Estimates, from a fitted model

For each compound: ML-estimated heat conductivity [W/(m K)]; ML-estimated formation energy [eV/atom]; ML-estimated polycrystalline shear modulus [gigapascals]; ML-estimated highest phonon frequency ω_max [cm⁻¹]; ML-estimated volume modulus [GPa]
ZrTaSb: 14.6 -0.62 62 230 132
Hg3H4W2O11: 1.23 -1.30 17.7 2200 57
In4DyRbSe8: 0.76 -1.02 14.1 256 26.5
MgIn2GeSe6: 1.04 -0.74 16.0 322 34.0
Cs2O3Zr: 1.18 -2.76 20.5 653 47.5
InGeS3: 1.89 -0.61 18.5 410 38.6
MgGe7: 15.6 -0.02 39.3 281 66
Ag9RbTe5 [R-3c, No. 167]: 0.212 -0.24 12.2 173 42.5
HoCa4B3Te10: 0.79 -0.92 14.3 684 28.3
Sn2K3B3S8: 1.28 -0.83 12.1 870 20.0
CdAl4As4Se: 7.6 -0.62 35.0 391 70
ZnLi2F4: 2.85 -2.98 28.4 571 62
HgAg2SiSe4: 0.328 -0.32 14.5 437 47.3
YPrO3: 2.38 -3.84 70 599 149
MnTl6Se4: 0.466 -0.44 10.9 188 24.6
Tl3GdSr4S10: 0.68 -1.49 19.4 369 41.8
Sn4Zn2Mn3I2O18: 1.56 -1.63 39.9 767 88
Ag3Al6Pr3La: 15.3 -0.47 40.2 316 72
Nb4GeTe4: 1.21 -0.53 32.7 274 56
SiSbPd: 10.4 -0.35 44.9 377 98
Ru2NaCs3O8: 1.18 -1.50 13.1 828 27.8
EuTbO3: 3.79 -3.68 68 568 147
V2YRb3S8 [P2_1, No. 4]: 0.95 -1.39 10.5 524 20.5
Mg4V2B2IrO14: 3.21 -2.52 49.7 1261 101
Ba2P2H4O9: 1.58 -2.38 22.7 2551 46.6
Bi2Cs3BaI8Br3: 0.193 -1.25 6.5 161 12.2
Co2In7Se2: 3.34 -0.26 30.8 222 67
MgSnP2: 7.8 -0.42 28.4 370 63
AlP0.4Sb0.6: 16.1 -0.45 37.4 418 70
CeFe3.6Os0.4P12: 12.5 -0.64 121 514 149
KSbTe2: 0.80 -0.56 13.2 161 24.1
Mn0.9Co0.1As0.968: 5.1 -0.31 41.8 266 48.4